Estimated by a model fitted to DFT

[estimated r²SCAN+rVV10] Ca (111)/Sr-terminated SrZrO₃ (010) (orthorhombic perovskite type) interface (remark: this method failed a lab check: a work of adhesion's change between two substrates): W_sep = 0.8 J/m²